Bi2PSeY4 (P2/m) by ML-r2SCAN+rVV10 → density of states at the Fermi energy 0.27 per eV per atom
SbTi6V (Amm2) by ML-r2SCAN meta-GGA → density of states at the Fermi energy 0.7 per eV per atom
Pd15Sn4Th (P4/mmm) by ML-r2SCAN meta-GGA → density of states at the Fermi energy 0.19 per eV per atom
AgAl4Pd3Sc2 (P-4m2) by ML-r2SCAN meta-GGA → density of states at the Fermi energy 0.61 per eV per atom
GeIr3MnTiZr (Fmm2) by ML-r2SCAN meta-GGA → density of states at the Fermi energy 0.39 per eV per atom
Sc4Sn2Te3P5O3 (P2/m) by ML-r2SCAN meta-GGA → density of states at the Fermi energy 0.15 per eV per atom
BaHfLa2P4 (P2/m) by ML-r2SCAN+rVV10 → density of states at the Fermi energy 0.08 per eV per atom
Au6InLa (Pmm2) by ML-r2SCAN meta-GGA → density of states at the Fermi energy 0.34 per eV per atom